# Predictions of a model fitted to DFT for materials that may not exist

We ran ML-HSE06 with spin–orbit coupling on the Ge0.9375Si0.0625–Ge0.28125Si0.71875 heterointerface on a (001) Si substrate (remark: this method failed a lab check) and found that its VBO (Si0.0625Ge0.9375 relative to Si0.71875Ge0.28125) is 0.69 eV.
We ran ML-HSE06 with spin–orbit coupling on InAs0.625P0.375/CdS0.6875Se0.3125 on InP(001) (remark: this method failed a lab check) and found that its VBO (InAs0.625P0.375 relative to CdS0.6875Se0.3125) is 1.04 eV.
We ran ML-HSE06 with spin–orbit coupling on the CdTe0.6875Se0.3125–Al0.3125In0.6875Sb heterointerface on a (110) InSb substrate (remark: this method failed a lab check) and found that its VBO (CdSe0.3125Te0.6875 relative to In0.6875Al0.3125Sb) is -0.73 eV.
We ran ML-HSE06 with spin–orbit coupling on the GaSb0.5625As0.4375–GaSb0.125As0.875 heterointerface on a (001) InP substrate (remark: this method failed a lab check) and found that its VBO (GaAs0.4375Sb0.5625 relative to GaAs0.875Sb0.125) is 0.18 eV.
We ran ML-HSE06 with spin–orbit coupling on the In0.625Al0.375As0.6875Sb0.3125–Ga0.75In0.25Sb heterointerface on a (001) Zn0.625Cd0.375Se substrate (remark: this method failed a lab check) and found that its VBO (In0.625Al0.375As0.6875Sb0.3125 relative to In0.25Ga0.75Sb) is -0.69 eV.
We ran ML-HSE06 with spin–orbit coupling on the Zn0.625Cd0.375Se0.4375Te0.5625–In0.0625Al0.25Ga0.6875As0.375Sb0.625 heterointerface on a (001) Cd0.0625Mg0.9375Te substrate (remark: this method failed a lab check) and found that its VBO (Zn0.625Cd0.375Se0.4375Te0.5625 relative to In0.0625Al0.25Ga0.6875As0.375Sb0.625) is -0.69 eV.
When the In0.125Ga0.875As0.8125P0.1875–Ga0.75Al0.25As heterointerface on a (110) GaP0.9375Sb0.0625 substrate is calculated with ML-HSE06 with spin–orbit coupling (remark: this method failed a lab check), the VBO (In0.125Ga0.875As0.8125P0.1875 relative to Al0.25Ga0.75As) is 0.12 eV.
When the In0.125Al0.1875Ga0.6875N–Ga0.5Al0.5N heterointerface on a (10−10) Mg0.3125Zn0.6875O substrate is calculated with ML-HSE06 with spin–orbit coupling (remark: this method failed a lab check), the VBO (In0.125Al0.1875Ga0.6875N relative to Al0.5Ga0.5N) is 0.23 eV.
We ran ML-HSE06 with spin–orbit coupling on the AlAs–Al0.25Ga0.75As0.5625P0.4375 heterointerface on a (001) GaP substrate (remark: this method failed a lab check) and found that its VBO (AlAs relative to Al0.25Ga0.75As0.5625P0.4375) is -0.17 eV.
We ran ML-HSE06 with spin–orbit coupling on the Mg0.1875Zn0.8125Te–Al0.125In0.875As heterointerface on a (001) InP substrate (remark: this method failed a lab check) and found that its VBO (Zn0.8125Mg0.1875Te relative to In0.875Al0.125As) is -0.02 eV.
We ran ML-HSE06 with spin–orbit coupling on the Ga0.75In0.25N–In0.25Al0.6875Ga0.0625N heterointerface on a (10−10) GaN substrate (remark: this method failed a lab check) and found that its VBO (In0.25Ga0.75N relative to In0.25Al0.6875Ga0.0625N) is 0.41 eV.
When the In0.3125Al0.375Ga0.3125As0.25Sb0.75–AlSb0.75P0.25 heterointerface on a (110) GaAs0.3125Sb0.6875 substrate is calculated with ML-HSE06 with spin–orbit coupling (remark: this method failed a lab check), the VBO (In0.3125Al0.375Ga0.3125As0.25Sb0.75 relative to AlP0.25Sb0.75) is 0.46 eV.
We ran ML-HSE06 with spin–orbit coupling on the GaP0.5As0.5–InP heterointerface on a (001) Al0.0625Ga0.9375P substrate (remark: this method failed a lab check) and found that its VBO (GaAs0.5P0.5 relative to InP) is -0.03 eV.
When the In0.1875Ga0.8125As0.5625P0.4375–InP heterointerface on a (001) GaAs substrate is calculated with ML-HSE06 with spin–orbit coupling (remark: this method failed a lab check), the VBO (In0.1875Ga0.8125As0.5625P0.4375 relative to InP) is 0.12 eV.
We ran ML-HSE06 with spin–orbit coupling on the Ga0.8125In0.1875P–GaAs heterointerface on a (001) GaAs substrate (remark: this method failed a lab check) and found that its VBO (In0.1875Ga0.8125P relative to GaAs) is -0.35 eV.
When the ZnTe0.125Se0.875–AlP0.875As0.125 heterointerface on a (001) Al0.375Ga0.625P substrate is calculated with ML-HSE06 with spin–orbit coupling (remark: this method failed a lab check), the VBO (ZnSe0.875Te0.125 relative to AlAs0.125P0.875) is 0.45 eV.
We ran ML-HSE06 with spin–orbit coupling on In0.1875Al0.8125Sb/Hg0.3125Mg0.6875S0.5Te0.5 on GaAs(110) (remark: this method failed a lab check) and found that its VBO (In0.1875Al0.8125Sb relative to Hg0.3125Mg0.6875S0.5Te0.5) is 1.26 eV.
When the GaP0.5625As0.4375–GaSb0.0625As0.9375 heterointerface on a (001) InP substrate is calculated with ML-HSE06 with spin–orbit coupling (remark: this method failed a lab check), the VBO (GaAs0.4375P0.5625 relative to GaAs0.9375Sb0.0625) is -0.15 eV.
When the Al0.375Ga0.625As0.0625Sb0.9375–Al0.75In0.25Sb heterointerface on a (001) GaSb substrate is calculated with ML-HSE06 with spin–orbit coupling (remark: this method failed a lab check), the VBO (Al0.375Ga0.625As0.0625Sb0.9375 relative to In0.25Al0.75Sb) is 0.06 eV.
We ran ML-HSE06 with spin–orbit coupling on the In0.1875Al0.1875Ga0.625N–GaN heterointerface on a (0001) GaN substrate (remark: this method failed a lab check) and found that its VBO (In0.1875Al0.1875Ga0.625N relative to GaN) is 0.09 eV.
We ran ML-HSE06 with spin–orbit coupling on the AlAs0.0625P0.1875Sb0.75–In0.75Al0.25As0.4375P0.5625 heterointerface on a (001) ZnTe substrate (remark: this method failed a lab check) and found that its VBO (AlAs0.0625P0.1875Sb0.75 relative to In0.75Al0.25As0.4375P0.5625) is 0.33 eV.
When In0.25Ga0.75As0.1875Sb0.8125/In0.6875Ga0.3125As0.375Sb0.625 on InP(001) is calculated with ML-HSE06 with spin–orbit coupling (remark: this method failed a lab check), the VBO (In0.25Ga0.75As0.1875Sb0.8125 relative to In0.6875Ga0.3125As0.375Sb0.625) is 0.03 eV.
We ran ML-HSE06 with spin–orbit coupling on the Mg0.25Zn0.75Te–CdSe0.4375S0.5625 heterointerface on a (001) ZnTe substrate (remark: this method failed a lab check) and found that its VBO (Zn0.75Mg0.25Te relative to CdS0.5625Se0.4375) is 0.86 eV.
We ran ML-HSE06 with spin–orbit coupling on Al0.625Ga0.375As0.8125Sb0.1875/Si on Ge(001) (remark: this method failed a lab check) and found that its VBO (Al0.625Ga0.375As0.8125Sb0.1875 relative to Si) is 0.05 eV.
We ran ML-HSE06 with spin–orbit coupling on the Ga0.1875Al0.8125P–Ga0.75In0.25P heterointerface on a (110) GaP substrate (remark: this method failed a lab check) and found that its VBO (Al0.8125Ga0.1875P relative to In0.25Ga0.75P) is -0.64 eV.
When In0.25Ga0.75P/ZnS0.5Te0.5 on InP(110) is calculated with ML-HSE06 with spin–orbit coupling (remark: this method failed a lab check), the VBO (In0.25Ga0.75P relative to ZnS0.5Te0.5) is 0.21 eV.
We ran ML-HSE06 with spin–orbit coupling on the Al0.0625In0.9375P–In0.875Al0.125As0.1875P0.8125 heterointerface on a (001) InP substrate (remark: this method failed a lab check) and found that its VBO (In0.9375Al0.0625P relative to In0.875Al0.125As0.1875P0.8125) is -0.06 eV.
When the AlSb0.6875As0.3125–InP heterointerface on a (001) GaAs substrate is calculated with ML-HSE06 with spin–orbit coupling (remark: this method failed a lab check), the VBO (AlAs0.3125Sb0.6875 relative to InP) is 0.77 eV.
We ran ML-HSE06 with spin–orbit coupling on the Mg0.375Hg0.625S–Al0.375In0.625As heterointerface on a (001) GaAs substrate (remark: this method failed a lab check) and found that its VBO (Hg0.625Mg0.375S relative to In0.625Al0.375As) is -1.07 eV.
When the GaP0.5625As0.4375–Ge heterointerface on a (001) Ge substrate is calculated with ML-HSE06 with spin–orbit coupling (remark: this method failed a lab check), the VBO (GaAs0.4375P0.5625 relative to Ge) is -0.68 eV.
We ran ML-HSE06 with spin–orbit coupling on the GaAs–Cd0.6875Mg0.3125S0.625Se0.375 heterointerface on a (001) GaSb substrate (remark: this method failed a lab check) and found that its VBO (GaAs relative to Cd0.6875Mg0.3125S0.625Se0.375) is 1.47 eV.
When the In0.5625Al0.1875Ga0.25As–In0.625Ga0.375As0.4375Sb0.5625 heterointerface on a (001) GaSb substrate is calculated with ML-HSE06 with spin–orbit coupling (remark: this method failed a lab check), the VBO (In0.5625Al0.1875Ga0.25As relative to In0.625Ga0.375As0.4375Sb0.5625) is -0.39 eV.